Estimates, from a fitted model

ML-estimated indentation hardness [gigapascals]:
CoInO 7.2
MnCo7 2.1
CrHfNbRu5TaV 7.5
Al2Fe2.85Co0.15Si3 [P-1] 9
Sn5Si11 6.6
ZrTi2Ni2Cu2As4 [Pm] 5.8
Ho4Mg3O9 9
SmCu2Si2 4.8